In place of calculations or measurements, all entries below give a machine-learned model's estimate of what the named method would yield. Some random noise has been added.

The ML-r2SCAN functional places the interface segregation energy (lowest-energy interface site minus semiconductor bulk site) for the ScSb (relaxed from COD 1527139)/Si(001) heterointerface hosting a single Ag interstitial (remark: an idealized interface) at -2.3 eV.
The impurity-modified work of separation for the Bi(0001)/NiSi(111) (MnP structure) interface with 2.6 atoms of N per square nanometre (remark: not checked against measurements), according to ML-r2SCAN, is about 0.6 J/m2.
The value we adopt for the ML-r2SCAN relaxed interfacial work of separation of the Cu(001)/MgF2(110) (rutile structure) boundary decorated with H at an areal density of 8.8 nm^-2 (remark: not checked against measurements) is about 0.23 J/m2.
Method: ML-HSE06; property: pairing energy (isolated neutral defects minus neutral pair, positive if bound); structure: the 1NN complex of a single Ag atom replacing Sn with an empty O lattice site in SnO2; value: about 3.6 eV.
The ML-r2SCAN value of the energy of segregation (dopant at the optimal interface site minus dopant in the semiconductor) for one S atom in an interstitial position at the Si(110) face beneath a layer of Re (remark: an idealized interface) is -2.1 eV.
Based on ML-r2SCAN, the segregation energy per dopant atom for an extra Mn atom between lattice sites at the interface that SiGe(001) forms with Y3Si5 (remark: an idealized interface) is estimated at about -2.2 eV.
With ML-r2SCAN+rVV10, the work of separation (relaxed, with the impurity staying on whichever surface gives the lower energy) for a film of Os(0001) on wurtzite-type BeO(11-20) with Cl at an areal density of 12.3 nm^-2 at the interface (remark: this method failed a lab check: a work of adhesion's change between two substrates) is 0.5 J/m².
The ML-r2SCAN result for the energy of segregation (dopant at the optimal interface site minus dopant in the semiconductor) of substitutional Mg at an interface site in the amorphous SrO/SiGe(001) stack (remark: an idealized interface; a learned potential made the glass) is -0.43 eV.
